A fitted model's guesses (not first-principles results):

R-3m Bi2Te2Se(0001) with a P4/nmm LaOCl(001) overlayer / ML-r²SCAN+rVV10 with HSE06 band edges / valence offset (film less substrate): -2.58 eV
P4mm PbTiO3(100)/Pnma LaYO3(001) junction / ML-r²SCAN+rVV10 (remark: this method failed a lab check) / work of separation: 2.17 J/m²